The numbers that follow are not calculations or measurements: all are machine-learned estimates of what the specified method would give. Some random noise has been added.

Next is a complex of interstitial Mn and interstitial Hf at nearest-neighbour separation in SiGe (F-43m), where estimated HSE06 puts the neutral complex binding energy at 1.22 eV.
The estimated HSE06 result for the interstitial trapping energy of the O interstitial attached to the In4V cluster in germanium (remark: all defects neutral) is 2.4 eV.
Using estimated HSE06, we find that the defect-pair binding energy for one Mn atom in an interstitial position immediately neighbouring the Co interstitial in silicon (remark: all defects neutral) is 1.61 eV.
In this work, the interstitial trapping energy (energy before capture minus energy after, neutral charge states throughout) for the Hf_i defect attached to a vacancy decorated with three B on adjacent substitutional sites in silicon at the estimated HSE06 level is 5.2 eV.
The predicted pair binding strength (energy by which the neutral pair lies below its separate neutral constituents) for the first-neighbour pair formed by substitutional Ga on the Si site and Br substituting for Ge in SiGe (F-43m), using estimated HSE06, is 2.0 eV.
Here the trap binding energy (last interstitial only, all species neutral, positive if trapped) for an interstitial W atom attached to a vacancy decorated with four Sn on adjacent substitutional sites in Si (Fd-3m) is given by estimated HSE06 as 1.75 eV.
For a cluster of one Se and three In substituted next to a vacancy in silicon (remark: all defects neutral), the estimated HSE06 overall binding energy is 7.35 eV.
